Properties predicted by machine learning for real and hypothetical materials.

* Al3Se2S [Imm2], (010) surface: ML-r²SCAN surface energy per unit area 0.37 J/m²
* Tl₂NbVS₅ [Cm, monoclinic], (110) facet: ML-r²SCAN surface energy per unit area 0.21 J/m²